| compound | space group | case | method | remark | (+/0) thermodynamic transition level above the valence band edge [eV] |
|---|---|---|---|---|---|
| Y$_{2}$C$_{2}$O$_{7}$ | P2$_{1}$/c | native O interstitial (O$_{i}$) | ML-HSE06 | further charges may be stable | 0.82 |
| potassium monophosphide (KP) | P2$_{1}$2$_{1}$2$_{1}$ | substitutional Si impurity at the P site (Si$_{P}$) | ML-DD-RSH-CAM | further charges may be stable | 0.43 |